At the ML-r2SCAN+rVV10 level, cubic ZnSe(110) on tetragonal GeO2(110), fit 2 (remark: this method failed a lab check) shows a work of separation of 0.48 J/m².

According to ML-r2SCAN+rVV10, orthorhombic YGe3(010) on cubic HfN(100) (remark: this method failed a lab check) has a work of separation of 2.35 J/m².

According to ML-r2SCAN+rVV10, Pm-3m RbAu(110) on Pmn21 Cu2CdGeS4(010) (remark: this method failed a lab check) has a work of separation of 0.59 J/m².

According to ML-r2SCAN+rVV10, cubic BaO(100) on stannite Ag2ZnSnS4(110), fit 2 (remark: this method failed a lab check) has a work of separation of 0.68 J/m².

At the ML-r2SCAN+rVV10 level, P42/nmc HfO2(101) on P63/mmc V2AlC(0001) (remark: this method failed a lab check) shows a work of separation of 2.76 J/m².

At the ML-r2SCAN+rVV10 level, cubic Nb3Al2C(100) on orthorhombic BiF3(010) (remark: this method failed a lab check) shows a work of separation of 1.86 J/m².

According to ML-r2SCAN+rVV10, β-PbF2(110) on tetragonal YPO4(100) (remark: this method failed a lab check) has a work of separation of 0.98 J/m².

At the ML-r2SCAN+rVV10 level, orthorhombic Ru2Si(100) on cubic CoAl(110) (remark: this method failed a lab check) shows a work of separation of 4.46 J/m².